Output of a DFT surrogate:

[ML-r2SCAN] YGaO3 [R-3], (40-41) surface: surface energy σ = 1.1 J/m2